Surrogate-model predictions

{"compound": "Im-3m Nb(110) on I4/mmm HfH2(112)", "method": "ML-r2SCAN+rVV10", "work of separation [J/m2]": 2.9}
{"compound": "film of cubic FeCo(110) on trigonal HfS2(0001)", "method": "ML-r2SCAN+rVV10", "remark": "this method failed a lab check: work of separation", "work of separation [J/m2]": 1.3}
{"compound": "I4/mmm TaNi2(112) on P6/mmm TaB2(10-11)", "method": "ML-r2SCAN+rVV10", "work of separation [J/m2]": 4.2}
{"compound": "Fm-3m HoTe(100) on Pm-3m TbMg(100)", "method": "ML-r2SCAN+rVV10", "work of separation [J/m2]": 1.6}
{"compound": "film of orthorhombic LaRh(010) on proustite Ag3AsS3(11-20)", "method": "ML-r2SCAN+rVV10", "remark": "this method failed a lab check: work of separation", "work of separation [J/m2]": 1.9}
{"compound": "film of cubic CoSi(100) on trigonal BaMg2As2(10-11)", "method": "ML-r2SCAN+rVV10", "remark": "this method failed a lab check: work of separation", "work of separation [J/m2]": 1.6}
{"compound": "Ru(0001) on KTaO3(110) (cubic perovskite structure)", "method": "ML-r2SCAN+rVV10", "remark": "this method failed a lab check: a work of adhesion's change between two substrates", "work of separation [J/m2]": 1.1}
{"compound": "film of trigonal SrMg2As2(0001) on rhombohedral KLaO2(10-14)", "method": "ML-r2SCAN+rVV10", "work of separation [J/m2]": 0.9}
{"compound": "Fm-3m HfN(100) on Pm-3m HoTl(111)", "method": "ML-r2SCAN+rVV10", "work of separation [J/m2]": 1.8}
{"compound": "film of tetragonal Hf3Si2(100) on hexagonal CdS(11-20)", "method": "ML-r2SCAN+rVV10", "remark": "this method failed a lab check: work of separation", "work of separation [J/m2]": 2.5}
{"compound": "film of tetragonal TiAl(101) on orthorhombic P2O5(100)", "method": "ML-r2SCAN+rVV10", "remark": "this method failed a lab check: work of separation", "work of separation [J/m2]": 0.7}
{"compound": "film of cubic Mg2Ge(111) on rhombohedral KBrO3(11-20)", "method": "ML-r2SCAN+rVV10", "work of separation [J/m2]": 0.9}
{"compound": "film of fcc Pt(111) on cubic AgCl(100)", "method": "ML-r2SCAN+rVV10", "remark": "this method failed a lab check: work of separation", "work of separation [J/m2]": 1.3}
{"compound": "film of perovskite PrScO3(001) on tetragonal SnO2(100)", "method": "ML-r2SCAN+rVV10", "work of separation [J/m2]": 2.2}
{"compound": "Pmc21 AlGaN2(010) [wurtzite (10-10)] on Pca21 ZrO2(100)", "method": "ML-r2SCAN+rVV10", "work of separation [J/m2]": 1.8}
{"compound": "film of tetragonal KGa3(112) on rhombohedral NaRhO2(10-14)", "method": "ML-r2SCAN+rVV10", "work of separation [J/m2]": 1.4}
{"compound": "P63/mmc Zr(0001) on Imm2 Cu2GeTe3(101)", "method": "ML-r2SCAN+rVV10", "work of separation [J/m2]": 2.6}
{"compound": "film of orthorhombic SrSn(111) on δ-Ni2Si(100)", "method": "ML-r2SCAN+rVV10", "work of separation [J/m2]": 2.2}
{"compound": "Fd-3m MgCu2(100) on P42/mmc PtS(101)", "method": "ML-r2SCAN+rVV10", "remark": "this method failed a lab check: work of separation", "work of separation [J/m2]": 2.3}
{"compound": "film of tetragonal MnPd(001) on half-Heusler LiAlGe(110)", "method": "ML-r2SCAN+rVV10", "remark": "this method failed a lab check: work of separation", "work of separation [J/m2]": 2.5}
{"compound": "film of orthorhombic FeAl6(001) on rhombohedral SbI3(0001)", "method": "ML-r2SCAN+rVV10", "remark": "this method failed a lab check: work of separation", "work of separation [J/m2]": 0.7}
{"compound": "P3121 IrGe4(10-10) on Fm-3m Pt(100)", "method": "ML-r2SCAN+rVV10", "work of separation [J/m2]": 3.8}
{"compound": "film of tetragonal SrGa4(101) on MAX-phase V2GaC(10-10)", "method": "ML-r2SCAN+rVV10", "work of separation [J/m2]": 1.7}
{"compound": "film of TaN(10-11) [P-62m] on orthorhombic YSi(010)", "method": "ML-r2SCAN+rVV10", "work of separation [J/m2]": 2.2}
{"compound": "Be(0001) on N-terminated Ti3AlN(111) (antiperovskite structure)", "method": "ML-r2SCAN+rVV10", "remark": "this method has passed no lab check, and failed one on pairs that react", "work of separation [J/m2]": 3.2}
{"compound": "Pt3Sn(111) on TaN-terminated Ta2N(11−21) (ε-Fe2N structure)", "method": "ML-r2SCAN+rVV10", "remark": "this method has passed no lab check, and failed one on pairs that react", "work of separation [J/m2]": 3.9}
{"compound": "film of rhombohedral TlErS2(0001) on cubic AlAs(110)", "method": "ML-r2SCAN+rVV10", "work of separation [J/m2]": 0.2}
{"compound": "film of hexagonal Mg(10-11) on trigonal TiTe2(0001)", "method": "ML-r2SCAN+rVV10", "work of separation [J/m2]": 0.9}
{"compound": "film of cubic PtAl(111) on antifluorite K2Te(111)", "method": "ML-r2SCAN+rVV10", "remark": "this method failed a lab check: work of separation", "work of separation [J/m2]": 0.7}
{"compound": "film of cubic NbC(100) on orthorhombic FeAl6(001)", "method": "ML-r2SCAN+rVV10", "work of separation [J/m2]": 2}
{"compound": "film of monoclinic Ta2Se3(10-1) on tetragonal CoSn2(100)", "method": "ML-r2SCAN+rVV10", "work of separation [J/m2]": 0.6}
{"compound": "I41/amd TaBO4(110) on Cmcm InVO4(001)", "method": "ML-r2SCAN+rVV10", "work of separation [J/m2]": 2.2}